Predictions of a model fitted to DFT for real and hypothetical materials (not simulated directly):

formula & symmetry & method & result \\
\hline
Al3CaRh & #107 & ML-r2SCAN & plasma frequency 5.5 eV \\
La5PtTe4 & #139 & ML-r2SCAN+rVV10 & plasma frequency 2.7 eV \\
Cu6Ag9PtAu2 & R3m & ML-r2SCAN & plasma frequency 6.9 eV \\
Ga2InSn3 & #224 & ML-r2SCAN & plasma frequency 7.7 eV \\
As3SSe4Ti8 & #166 & ML-r2SCAN & plasma frequency 2.8 eV \\
Bi2GaNi5 & #38 & ML-r2SCAN & plasma frequency 3.6 eV \\
C6Ca3GeHf2Ni & #11 & ML-r2SCAN & plasma frequency 2.4 eV \\
Ga3Si3Y2 & #47 & ML-r2SCAN & plasma frequency 6.7 eV \\
CuTa3 & #97 & ML-r2SCAN & plasma frequency 3.6 eV \\
Ti3V4Ga6Fe3 & C2/m & ML-r2SCAN & plasma frequency 1.7 eV \\
Ba2MgAg4Zn3 & P-4m2 & ML-r2SCAN & plasma frequency 4.3 eV \\
Ca4Mg3Cu2 & C2/m & ML-r2SCAN & plasma frequency 4.0 eV \\
CrMn2Nb & #123 & ML-r2SCAN & plasma frequency 4.8 eV \\
Al3Ge4Ho2 & #64 & ML-r2SCAN & plasma frequency 3.6 eV \\
Cu2IrSc & #166 & ML-r2SCAN & plasma frequency 4.0 eV \\
Ni6BAs2 & P-62m & ML-r2SCAN & plasma frequency 3.7 eV \\
Si2TaZn & #139 & ML-r2SCAN, from the Fermi surface & mean plasma frequency 4.6 eV \\
Au2InAs & P21/m & ML-r2SCAN & plasma frequency 5.2 eV \\
Au3Hf2Pd4 & #12 & ML-r2SCAN & plasma frequency 3.7 eV \\
MgMo2N12Sc12 & #31 & ML-r2SCAN & plasma frequency 1.9 eV \\
Al6Hf3LaNi2Pd4Pt8 & #12 & ML-r2SCAN & plasma frequency 3.2 eV \\
Ge3Mg12Ni2P3Pd4 & #25 & ML-r2SCAN & plasma frequency 3.5 eV \\
CuGePuS4 & #74 & ML-r2SCAN & plasma frequency 1.1 eV \\
CuPt6Rh14V3 & #1 & ML-r2SCAN & plasma frequency 3.3 eV \\